Task: estimate the ML-DFT (r2SCAN) result for Sm4Cd2PdPtO12 in R3.
Answer: hole Frohlich coupling 3.18

Q: What does ML-DFT (r2SCAN) give for strontium dichromate in P2_1?
A: The hole Frohlich coupling is 15.1.